Values estimated by a neural network:

With ML-r2SCAN+rVV10, we obtain for 42GeO2–37.6ZnO–10.5In2O3–9.9SnO2 glass (mol%) (remark: a learned potential made the glass) a formation energy per atom of -1.71 eV/atom.
Calculations on 48.1Al2O3–28.1ZrO2–23.7SiO2 glass (mol%) with ML-r2SCAN+rVV10 (remark: a learned potential made the glass) yield a formation energy per atom of -3.25 eV/atom.
Calculations on glassy Ta56Zr15Ga22Ni7 with ML-DFT (r2SCAN) (remark: a learned potential made the glass) yield a formation energy per atom of -0.06 eV/atom.
Calculations on 20.3B2O3–35.1CaO–14.9La2O3–29.7SiO2 glass (mol%) with ML-r2SCAN+rVV10 (remark: a learned potential made the glass) yield a formation energy per atom of -3.20 eV/atom.
With ML-r2SCAN+rVV10, we obtain for amorphous Si86Cu14 oxynitride with 50% N (remark: a learned potential made the glass) a formation energy per atom of -1.79 eV/atom.
With ML-r2SCAN+rVV10, we obtain for 76ZrO2-14SnO2-10PbO glass (mol%) (remark: a learned potential made the glass) a formation energy per atom of -3.24 eV/atom.
With ML-DFT (r2SCAN), we obtain for P54Co22B21W3 glass (remark: a learned potential made the glass) a formation energy per atom of -0.13 eV/atom.
With ML-r2SCAN+rVV10, we obtain for 46.6In2O3–22.9Li2O–30.5SiO2 glass (mol%) (remark: a learned potential made the glass) a formation energy per atom of -2.15 eV/atom.
With ML-DFT (r2SCAN), we obtain for glassy Al72Ti18Y10 (remark: a learned potential made the glass) a formation energy per atom of -0.18 eV/atom.
Calculations on 71CaO–29GeO2 glass (mol%) with ML-r2SCAN+rVV10 (remark: a learned potential made the glass) yield a formation energy per atom of -2.75 eV/atom.
With ML-r2SCAN+rVV10, we obtain for Ge55Te38W7 glass (remark: a learned potential made the glass) a formation energy per atom of 0.10 eV/atom.
Calculations on C50Si17Ni12H21 glass (2.920 g/cc) with ML-r2SCAN+rVV10 (remark: a learned potential made the glass) yield a formation energy per atom of 0.33 eV/atom.